compound; space group; case; theory; remark; result
Fe2AlO6; P42/mnm; -; ML-hybrid DFT (HSE06); -; estimated band gap 0.00 eV
monolayer BiOI supported on Cd(10-10); -; -; ML-r²SCAN+rVV10; -; unrelaxed work of separation 0.30 J/m²
Ca2MnVO7; Cm; V migration by the vacancy mechanism, charge: 3, path: the easiest; ML-HSE06 on a learned potential's paths; -; migration barrier 1.89 eV
Gd on AlGaN2(0001); -; -; ML-DFT (r2SCAN); -; interface energy -2.02 J/m²
Si2Ge2Bi2O11; Cmm2; -; ML-DFT (r2SCAN); -; bulk modulus 177 GPa
interface of KTa0.5Sb0.5O3 with NaSbO3 on a (001) LSAT substrate; -; -; an ML model of a dielectric-dependent hybrid+SOC; this method failed a lab check; hole barrier from the first layer into the second 0.23 eV
Hf6Zr2TiN12; P-1; -; ML-DFT (r2SCAN); -; estimated band gap 1.00 eV
Na3NpF8; I4/mmm; V_Np^0 defect, neptunium chemical potential at its upper limit; ML-r²SCAN+rVV10; -; formation energy 15.59 eV
SiO2(100) (I-42d) on an Ag2ZnSnS4(001) (I-42m) substrate; -; -; ML-r²SCAN+rVV10 with HSE06 band edges; -; valence offset (film less substrate) -3.60 eV
monolayer ZrSe3 supported on PtTe2; -; -; ML-r²SCAN+rVV10; -; unrelaxed work of separation 0.40 J/m²
Mg2AlIn4GaAg18; P4/mmm; -; ML-DFT (r2SCAN); -; plasma frequency 7.32 eV
amorphous Sr0.37Si0.35Ta0.28O0.94N0.55; -; -; ML-DFT (r2SCAN); a learned potential made the glass; formation energy -2.36 eV/atom
Mo6IrAs; Pm-3; -; ML-DFT (r2SCAN); -; phonon-limited resistivity at 300 K 67 μΩ cm
Ag2NiYF7; Imm2; Ag migration by the vacancy mechanism, charge: 1, path: the easiest; ML-HSE06 on a learned potential's paths; -; migration barrier 0.13 eV
interface of La0.5Y0.5ScO3 with PbTiO3 on a (001) Sr0.5Ca0.5SnO3 substrate; -; -; an ML model of a dielectric-dependent hybrid+SOC; this method failed a lab check; hole barrier from the first layer into the second -1.14 eV
AgAlO3; Pmma; -; ML-hybrid DFT (HSE06); -; estimated band gap 1.69 eV